Estimates, from a fitted model

For each compound: ML-estimated bandgap [eV]; ML-estimated Debye temperature [K]; ML-estimated bulk modulus [GPa]; ML-estimated thermal conductivity [W/m·K]
CsDy$_{0.2}$Nd$_{1.8}$Ag$_{3}$Te$_{5}$, 1.19, 160, 33.3, 0.46
Mn$_{0.06}$Al$_{0.94}$O (P6$_{3}$mc, hexagonal), 3.86, 710, 161, 9
Gd$_{4}$Sc$_{2}$Si$_{4}$Se$_{5}$O$_{15}$, 2.80, 360, 100, 2.3
Li$_{2}$EuSnS$_{4}$, 2.25, 270, 41.1, 1.9
Fd-3m CsLu0.1Te1.9O6, 1.55, 330, 110, 2.6
CdP$_{2}$Se$_{4}$, 1.92, 170, 25.8, 1.5
Cs0.75Li0.25LaO2, 4.87, 270, 63, 1.1
CaLa2MnO6, 2.10, 420, 139, 2.4
Ca$_{2}$GeS$_{3.25}$O$_{0.75}$, 3.30, 330, 51, 1.8
Nd$_{4}$Te$_{3}$O$_{4}$, 1.61, 250, 76, 3.1
SrDySn2O6, 4.13, 470, 162, 2.6
Cu$_{0.78}$In$_{0.29}$Ga$_{0.71}$Se$_{2}$, 1.42, 240, 55, 2.6
RbPrTiS$_{4}$, 1.95, 230, 29.5, 0.9
Rb$_{3}$LiIr$_{1.94}$Pb$_{0.06}$O$_{6}$, 0.51, 230, 53, 1.8
AgGaSnS$_{4}$, 2.35, 230, 36.4, 0.9
DyTbMo$_{2}$O$_{9}$, 3.31, 360, 103, 2.8
SiSn$_{2}$S$_{4}$, 2.26, 210, 22.4, 1.0
Al$_{0.05}$In$_{0.95}$Sb, 0.31, 210, 47.2, 6.3
Tl2Bi0.95Sb0.05P2S7, 1.88, 170, 22.3, 0.58
Zn$_{0.275}$Co$_{0.825}$Ga$_{1.8}$Ge$_{0.1}$O$_{4}$ (Fd$\bar{3}$m, cubic), 3.46, 550, 201, 4.9
Cd0.08Hg7.42As4Cl6, 1.80, 140, 29.6, 0.54
GaAgHg$_{2}$S$_{4}$ (I$\bar{4}$2m, tetragonal), 1.31, 190, 57, 0.71
H2Se, 4.24, 170, 7.9, 4.2
HTbTiO4, 3.72, 460, 133, 2.2
Ag$_{1.6}$Na$_{1.4}$YF$_{6}$, 4.71, 280, 55, 1.0
In$_{2}$Se$_{2.82}$S$_{0.18}$, 1.71, 180, 33.4, 1.1
Mg4.5Zn0.5NiO6, 4.61, 800, 166, 9
YbBiSe$_{2}$O, 0.64, 190, 71, 1.0
K$_{2}$Ti$_{2}$Fe$_{3}$P$_{4}$O$_{18}$, 1.93, 470, 73, 2.2
RbTaSe2O9, 4.08, 260, 25.5, 1.9
Ba$_{3}$P$_{0.9}$As$_{2.1}$ClO$_{10}$, 5.16, 320, 62, 1.6
Ca$_{2}$Pt$_{3}$O$_{6.8}$S$_{1.2}$, 2.12, 290, 94, 3.7